ML estimates

| Compound | Space group | Method | Formation energy [eV/atom] |
|---|---|---|---|
| BiThTe | P4/nmm, No. 129 | ML-r²SCAN | -1.05 |